Output of a DFT surrogate for materials that may not exist.

Task: estimate the ML-r2SCAN meta-GGA result for Mg8RhHf31N40 in P4mm.
Answer: ΔE_f -1.8 eV atom⁻¹